Task: estimate the ML-r²SCAN result for an IrSn$_2$(312) slab (I4/mcm, no. 140).
Answer: WF 4.43 eV

Q: What does ML-r²SCAN give for Cs$_4$Be$_3$O$_5$ (C2/c, no. 15)?
A: The formation enthalpy is -2.13 eV per atom.